Sr4HfTi3Si4O20 in No. 2 was studied in ML-PBE0, where its electronic permittivity equals 3.5.